Calculated results with some random noise added

wurtzite ZnO (P63mc), silicon–chlorine defect pair (Si_Zn–Cl_O); approximate HSE06 hybrid DFT; pair binding energy for Cl_O^{•} + Si_Zn^{••} ⇌ (Cl_O-Si_Zn)^{•••} (positive = bound): -1.39 eV
Ge-I, lithium–gallium defect pair (Li_i–Ga_Ge); approximate HSE06 hybrid DFT; pair binding energy for E_F at the VBM (positive = bound): 0.16 eV